Machine-learning estimates for possibly hypothetical materials (not calculations)

With ML-r2SCAN, we obtain for hexagonal Zr10In3Sn3 [#189] a C12 of 88 GPa.